Estimated by a model fitted to DFT

formula & case & functional & remark & result \\
\hline
monoclinic HfO2 & one W atom in place of a host Hf atom next to the Cd_Hf substitutional defect & ML-estimated HSE06 & - & charge-neutral pair binding energy 5.22 eV \\
α-quartz SiO2 & Ga on Si's site next to K on Si's site & estimated HSE06 & shallow levels aren't counted & transition level above valence band (-3/-4) 4.99 eV \\
diamond & As on C's site next to Te on C's site & surrogate HSE06 & shallow levels aren't counted & E(0/-1) − E_VBM 4.6 eV \\
4H-SiC & Bi on Si's site next to a vacancy of Si & ML-HSE06 & - & pair binding energy (Bi_Si(-1) + v_Si(-1) → Bi_Si–v_Si(-2)) 1.81 eV \\